Estimated by a model fitted to DFT

{"formula": "HfZrO4", "sg": "Pc", "case": "nearest-neighbour pair of a single Na atom replacing Hf and La substituting for Zr, an ordered alloy", "xc": "estimated HSE06", "remark": "shallow levels aren't counted", "-1/-2 level, VBM-referenced [eV]": 1.29}
{"formula": "hexagonal La2O3", "case": "Lu on the La sublattice and Nb occupying one La site on neighbouring sites", "xc": "ML-estimated HSE06", "remark": "shallow levels aren't counted", "+2/+1 level, VBM-referenced [eV]": 3.72}
{"formula": "low quartz (SiO2)", "case": "first-neighbour pair formed by Hf on the Si sublattice and Na substituting for Si", "xc": "surrogate HSE06", "remark": "shallow levels aren't counted", "thermodynamic -2/-3 level above the valence band [eV]": 4.27}
{"formula": "β-Ga2O3", "case": "Ba in place of one Ga atom next to substitutional Ca on the Ga sublattice", "xc": "surrogate HSE06", "remark": "shallow levels aren't counted", "transition level above valence band (-1/-2) [eV]": 1.79}
{"formula": "cubic Sc2O3", "sg": "Ia-3", "case": "interstitial H next to an extra, interstitial Li atom", "xc": "ML-estimated HSE06", "charge-conserving binding energy for H_i(+1) + Li_i(+1) → H_i–Li_i(+2) [eV]": -0.12}
{"formula": "cubic BAs", "case": "nickel replacing a boron atom next to a Si_As substitution", "xc": "surrogate HSE06", "binding energy, neutral complex from neutral partners [eV]": 1.04}
{"formula": "wurtzite ZnO", "case": "Be on Zn's site next to interstitial F", "xc": "ML-predicted HSE06", "remark": "shallow levels aren't counted", "E(0/-1) − E_VBM [eV]": 1.12}
{"formula": "C", "sg": "Fd-3m", "case": "P on C's site next to vanadium (V, which isn't a vacancy) on C's site", "xc": "ML-estimated HSE06 hybrid DFT", "binding energy (positive if they attract) (P_C(+1) + vanadium_C(+1) → P_C–vanadium_C(+2)) [eV]": -2}
{"formula": "HfO2", "sg": "Pca21", "case": "Al on Hf's site next to interstitial Co", "xc": "ML-estimated HSE06", "remark": "shallow levels aren't counted", "location of ε(-2/-4) above the valence band edge [eV]": 6.02}
{"formula": "monoclinic ZrO2", "sg": "P21/c", "case": "Cr_i defect with Nb at a site normally held by Zr as its nearest neighbour", "xc": "ML-HSE06", "reaction energy gain for Nb_Zr(0) + Cr_i(+1) → Nb_Zr–Cr_i(+1) [eV]": 0.43}
{"formula": "4H-SiC", "case": "complex of Ga replacing a C atom and Ge in place of one Si atom", "xc": "ML-HSE06", "remark": "shallow levels aren't counted", "(0/-1) level measured from the valence band maximum [eV]": 1.29}
{"formula": "silicon", "case": "nearest-neighbor pair of a Cl_i interstitial and a Pt_Si substitution", "xc": "estimated HSE06", "binding energy evaluated at mid-gap [eV]": 0.96}
{"formula": "zinc-blende GaSb", "case": "nearest-neighbor pair of a Cu interstitial and substitutional Fe on the Ga sublattice", "xc": "estimated HSE06", "complex binding energy for total charge 0 [eV]": 0.44}
{"formula": "bixbyite In2O3", "case": "Ga_In substitution next to a Sr_In substitution", "xc": "ML-estimated HSE06", "fixed-charge binding energy for Ga_In(0) + Sr_In(+1) → Ga_In–Sr_In(+1) [eV]": 0.57}
{"formula": "sinoite (Si2N2O)", "case": "F on O's site next to Sn on Si's site", "xc": "surrogate HSE06", "association energy for F_O(-1) + Sn_Si(-2) → F_O–Sn_Si(-3) [eV]": 0.16}
{"formula": "HfSiO4", "case": "Ge interstitial in the +2 charge state, zircon-type", "xc": "ML-predicted r2SCAN", "long-range migration barrier [eV]": 0.82}
{"formula": "ZrSiO4", "sg": "I41/amd", "case": "F interstitial and Ga substituting for O on neighbouring sites", "xc": "ML-predicted HSE06", "complex binding energy with E_F at the valence band's top [eV]": 1.06}
{"formula": "β-Si3N4", "case": "Be occupying one Si site in the first coordination shell of Si occupying one N site", "xc": "ML-HSE06", "remark": "shallow levels aren't counted", "ε(-1/-3) referenced to the valence band edge [eV]": 4.55}
{"formula": "CdTe", "case": "Ta substituting Cd and migrating via a Cd vacancy with charge -2, zinc-blende", "xc": "surrogate r2SCAN", "diffusion barrier [eV]": 1.58}
{"formula": "BeO", "sg": "P63mc", "case": "B migration by the interstitial mechanism, wurtzite, charge +1", "xc": "surrogate r2SCAN", "migration barrier [eV]": 1.13}
{"formula": "bixbyite Y2O3", "case": "complex of Sn substituting for Y and Te substituting for O", "xc": "estimated HSE06", "energy lowering upon pairing, Sn_Y(+1) + Te_O(+2) → Sn_Y–Te_O(+3) [eV]": 0.38}
{"formula": "NiSi2", "sg": "Fm-3m", "case": "substitutional Mg on the Si sublattice diffusing with a Si vacancy, fluorite-type", "xc": "ML-predicted r2SCAN", "migration barrier [eV]": 1.95}
{"formula": "α-Al2O3", "sg": "R-3c", "case": "nearest-neighbour configuration of the Al vacancy and the Al monovacancy", "xc": "ML-estimated HSE06", "remark": "shallow levels aren't counted", "ε(-2/-3) referenced to the valence band edge [eV]": 2.14}
{"formula": "diamond-cubic Ge", "sg": "Fd-3m", "case": "substitutional Sb on the Ge site next to the Be-on-Ge substitution", "xc": "ML-estimated HSE06", "binding energy (positive if they attract) (Be_Ge(-2) + Sb_Ge(+1) → Be_Ge–Sb_Ge(-1)) [eV]": 0.76}
{"formula": "SiGe, ordered as zinc blende (the real alloy is random)", "case": "O_i defect paired with one Lu atom in place of a host Si atom at nearest-neighbour distance", "xc": "ML-predicted HSE06", "energy gain upon Lu_Si(+1) + O_i(0) → Lu_Si–O_i(+1) [eV]": 0.63}
{"formula": "rhombohedral LaAlO3", "sg": "R-3c", "case": "nearest-neighbor pair of a Li_i interstitial and hafnium in place of one aluminum atom", "xc": "ML-HSE06", "binding energy (positive if they attract) (between neutral defects) [eV]": -0.05}
{"formula": "zinc-blende GaAs", "sg": "F-43m", "case": "Ga on As's site next to Ti on Ga's site", "xc": "estimated HSE06", "association energy for Ga_As(-1) + Ti_Ga(+1) → Ga_As–Ti_Ga(0) [eV]": 0.81}
{"formula": "BN", "sg": "F-43m", "case": "Nb at a site normally held by B next to interstitial H", "xc": "ML-estimated HSE06", "binding energy associated with Nb_B(0) + H_i(-1) → Nb_B–H_i(-1) [eV]": 1.83}
{"formula": "wurtzite GaN", "case": "Cl_N substitutional defect and the Cd_Ga substitutional defect on neighbouring sites", "xc": "estimated HSE06", "binding energy (positive if they attract) (Cd_Ga(-1) + Cl_N(+2) → Cd_Ga–Cl_N(+1)) [eV]": 1.36}
{"formula": "cuprite Cu2O", "case": "C in place of one O atom next to an extra, interstitial Mn atom", "xc": "ML-HSE06", "energy lowering upon pairing, C_O(-1) + Mn_i(+1) → C_O–Mn_i(0) [eV]": 2.36}
{"formula": "rutile SnO2", "case": "carbon at a tin site paired with potassium substituting for tin", "xc": "ML-estimated HSE06", "complex binding energy, C_Sn(0) + K_Sn(-2) → C_Sn–K_Sn(-2) [eV]": 1.77}
{"formula": "rock-salt MgO", "case": "nearest-neighbor pair of S at an O site and B replacing a Mg atom", "xc": "ML-HSE06", "remark": "shallow levels aren't counted", "distance of the +5/+3 level below the conduction band [eV]": 6.2}